(01-18) Mg2NI surface (R-3m) | ML-r2SCAN+rVV10 | IP 4.78 eV
(100) SnZnBi2O6 surface (P2_1/c) | ML-r2SCAN+rVV10 | IP 5.76 eV
(01-12) RhNb3P6O24 surface (R3) | ML-DFT-r2SCAN | IP 7.55 eV
(01-12) Hf2Sc2Ni2O9 surface (P-3c1) | ML-r2SCAN+U | IP 5.72 eV
(101) CoTi3Sn2P6O24 surface (P2_1) | ML-DFT-r2SCAN | IP 6.09 eV
(0001) TiNiO3 surface (R-3) | ML-r2SCAN+U | IP 5.81 eV
(11-20) ordered Mg0.2Zn0.8Te surface (P3m1) | ML-r2SCAN+rVV10 | IP 5.57 eV
(0001) HfTeO surface (R3m) | ML-r2SCAN+rVV10 | IP 5.07 eV
(10-1) VKRbSe2S surface (C2/m) | ML-r2SCAN+rVV10 | IP 3.91 eV
CdSn4Se5 (P3m1), (11-20) surface | ML-r2SCAN+rVV10 | IP 4.82 eV
(211) SnBa2O4 surface (P4_2/ncm) | ML-DFT-r2SCAN | IP 4.31 eV
(110) GeSi26C27 surface (F-43m) | ML-DFT-r2SCAN | IP 5.62 eV
(101) BiLiS2 surface (Pnma) | ML-DFT-r2SCAN | IP 5.34 eV
(001) ZnK2SiO4 surface (P2_1/c) | ML-DFT-r2SCAN | IP 4.61 eV
(011) Tm3YTeI10 surface (P2_1/c) | ML-r2SCAN+rVV10 (remark: 4f levels left out) | IP 6.30 eV
CuRhSe2 (R-3m), (11-20) surface | ML-r2SCAN+rVV10 | IP 5.31 eV